Estimates, from a fitted model

For each compound: ML-estimated highest phonon frequency [cm⁻¹]; ML-estimated enthalpy of formation ΔH_f [eV/atom]
Sr₀.₁₆Ca₁.₈₄ZnAs₂ | 250 -1.1
Co₃P (No. 221) | 420 -0.38
Ge₀.₅₅Sn₀.₄₅O₂ | 860 -2.0
Ga₂EuI₈ | 210 -1.0
PdSe2Br | 260 -0.28
Co₂Nb₂Mg₂Se₉ | 320 -0.9
HoP₂Rh₂ | 470 -1.1
AlSc₃O₆ | 750 -3.8